Learned estimates of DFT results.

Task: estimate the ML-r2SCAN+rVV10 with HSE06 band edges result for P42/mnm SnO2(100) on P3121 Te(10-10).
Answer: barrier height for holes going from SnO2 to Te -3.34 eV

Task: estimate the ML-r2SCAN+rVV10 with HSE06 band edges result for rhombohedral LiRhO2(0001)/trigonal selenium(10-10), fit 2.
Answer: barrier height for holes going from LiRhO2 to Se -0.07 eV

Q: What does ML-r2SCAN+rVV10 with HSE06 band edges give for cubic boron phosphide (110)/monoclinic bismuth vanadate (11-1)?
A: The barrier height for holes going from BP to BiVO4 is 1.68 eV.

Task: estimate the ML-r2SCAN+rVV10 with HSE06 band edges result for cubic strontium zirconate (100)/rhombohedral alumina(0001), fit 2.
Answer: barrier height for holes going from SrZrO3 to Al2O3 1.13 eV

Q: What does ML-r2SCAN+rVV10 with HSE06 band edges give for cubic barium oxide (100)/cubic rubidium sulfide (110), fit 2?
A: The barrier height for holes going from BaO to Rb2S is -0.14 eV.

Q: What does ML-r2SCAN+rVV10 with HSE06 band edges give for pyrochlore lutetium stannate (110)/Cu3YS4(110) (P-43m)?
A: The barrier height for holes going from Lu2Sn2O7 to Cu3YS4 is -2.06 eV.

Q: What does ML-r2SCAN+rVV10 with HSE06 band edges give for Pnma SrCO3(001) on I-42m Ag2ZnSnS4(001)?
A: The barrier height for holes going from SrCO3 to Ag2ZnSnS4 is -1.68 eV.

Q: What does ML-r2SCAN+rVV10 with HSE06 band edges give for cubic gallium arsenide (110)/rhombohedral LiRhO2(10-14)?
A: The barrier height for holes going from GaAs to LiRhO2 is 0.79 eV.